Learned estimates of DFT results for materials that may not exist (not calculations)

| formula | theory | remark | result |
|---|---|---|---|
| amorphous Si96Sr4 oxide | ML-r2SCAN | a learned potential made the glass | predicted gap with tail states 4.79 eV |
| a-Se62Ge23Sb9Te6 | ML-r2SCAN+D3 | a learned potential made the glass | predicted gap without tail states 1.64 eV |
| a-S64Ge23Te13 | ML-r2SCAN+D3 | a learned potential made the glass | predicted gap without tail states 1.92 eV |
| amorphous Ta2O5-doped SiO2 (1.5 mol% Ta2O5) | ML-r2SCAN | a learned potential made the glass | predicted gap with tail states 5.06 eV |
| a-Ga0.78Al0.17La0.05O1.5 | ML-r2SCAN | a learned potential made the glass | predicted gap with tail states 3.33 eV |
| a-SiO2-Al2O3-Y2O3 (27 mol% Al2O3 and 8.1 mol% Y2O3, balance SiO2) | ML-HSE06 | a learned potential made the glass | predicted gap with tail states 5.71 eV |
| a-Te47As39Se14 | ML-r2SCAN+D3 | a learned potential made the glass | predicted gap without tail states 1.10 eV |
| a-La0.77Si0.16Ti0.07O1.28N0.23 | ML-HSE06 | a learned potential made the glass | predicted gap with tail states 3.97 eV |
| amorphous Sc31Ta28Si21Al20 oxide | ML-HSE06 | a learned potential made the glass | predicted gap with tail states 5.12 eV |
| a-Ge33Se30Si22S15 | ML-r2SCAN+D3 | a learned potential made the glass | predicted gap without tail states 1.54 eV |
| a-Al2O3-Ta2O5-SiO2-TiO2 (29.9 mol% Ta2O5, 20.5 mol% SiO2 and 8.5 mol% TiO2, balance Al2O3) | ML-HSE06 | a learned potential made the glass | predicted gap with tail states 4.72 eV |
| amorphous Si36Y35Cu29 oxide | ML-r2SCAN | a learned potential made the glass | predicted gap with tail states 3.38 eV |